Estimates for ideal, clean interfaces

Q: What does surrogate r2SCAN+rVV10 give for the P63/mmc Mo2GaC(0001)/Cmcm SrSn(111) interface?
A: The interface separation energy is 2.61 J m⁻².

Q: What does surrogate r2SCAN+rVV10 give for the Pnma PtSi(100)/Pnma Ni2Si(101) interface?
A: The interface separation energy is 3.28 J m⁻².

Q: What does surrogate r2SCAN+rVV10 give for Pm-3m ZrRu(110) on F-43m YPtSb(110) (remark: this method failed a lab check: work of separation)?
A: The interface separation energy is 3.34 J m⁻².

Q: What does surrogate r2SCAN+rVV10 give for the P41212 TeO2(110)/P63mc ZnS(0001)A [4H polytype] interface?
A: The interface separation energy is 1.02 J m⁻².

Task: estimate the surrogate r2SCAN+rVV10 result for the Fm-3m DyH2(111)/Pm-3n Mo3Ge(111) interface.
Answer: interface separation energy 2.87 J m⁻²

Q: What does surrogate r2SCAN+rVV10 give for the Cmcm NaAlF4(010)/P21/c Mg3P2O8(011) interface?
A: The interface separation energy is 0.48 J m⁻².

Q: What does surrogate r2SCAN+rVV10 give for the Fm-3m Cu(100)/Pm-3m RbGeI3(100) interface (remark: this method failed a lab check: work of separation)?
A: The interface separation energy is 0.83 J m⁻².

Task: estimate the surrogate r2SCAN+rVV10 result for the Si2N2O(110)–Ir(001) interface (remark: this method failed its lab check).
Answer: work of interfacial separation per unit area 2.32 J m⁻²